ML-r²SCAN+rVV10 gives AgHg2TlTe4 (space group Pc) an estimated electronic band gap of 0.00 eV.